Machine-learning estimates for materials that may not exist:

compound & symmetry & system & method & remark & result \\
\hline
barytocalcite BaC$_2$CaO$_6$ & - & Li-for-Ca substitution & ML-r2SCAN with HSE06 band edges & further charges may be stable & charge-state transition level (−1/0) referenced to the VBM 1.54 eV \\
RhPt$_{5}$Pd$_{6}$MoCu$_{2}$ & P4mm, tetragonal & - & ML-r2SCAN & - & bulk modulus 222 GPa \\
Si$_{2}$Ag$_{6}$Hg$_{3}$GeO$_{12}$ & P$\bar{1}$, triclinic & - & ML-DD-r2SCANH & - & estimated electronic band gap 1.93 eV \\
Zn$_{2}$Sc & Fd$\bar{3}$m, cubic & (1 0 0)-oriented surface & ML-r2SCAN & - & E$_{vac}$ − E$_{F}$ 3.63 eV \\
Al$_{3}$V$_{12}$Ti & Pmmm, orthorhombic & - & ML-r2SCAN & - & bulk modulus 144 GPa \\
Rb9Na2Mg8P9 & Aem2 & Sr on Rb's site & ML-r2SCAN+rVV10 with HSE06 band edges & further charges may be stable & charge-state transition level (0/+1) referenced to the VBM 1.85 eV \\
AlCu & Pnma & (100) surface & ML-r2SCAN & - & E$_{vac}$ − E$_{F}$ 4.35 eV \\
In(110) deposited on SrTiO$_{3}$(100) & - & - & ML-r2SCAN+rVV10 & this method failed a lab check & work of interfacial separation 0.70 J/m² \\
β-Al$_{0.25}$In$_{0.25}$Ga$_{1.5}$O$_{3}$–β-(Al$_{0.75}$Ga$_{0.25}$)$_{2}$O$_{3}$ heterointerface, strained to β-Ga$_{2}$O$_{3}$ (010) & - & - & an ML model of a dielectric-dependent hybrid + SOC & this method failed a lab check & CBM of the second layer relative to the first layer 1.47 eV \\
ZnAg$_{2}$GeSe$_{4}$ & I$\bar{4}$, tetragonal & Sb$_{\mathrm{Ge}}$ & ML-HSE06 & further charges may be stable & charge-state transition level (0/+1) referenced to the VBM 0.94 eV \\
tetragonal MoO$_{2}$(100) deposited on Y$_{3}$GaO$_{6}$(110) & - & - & ML-r2SCAN+rVV10 & this method failed a lab check & work of interfacial separation 1.23 J/m² \\
Ir$_{12}$Sr$_{2}$Si$_{7}$ & P$\bar{6}$, hexagonal & - & ML-r2SCAN & - & E$_{form}$ -0.73 eV/atom \\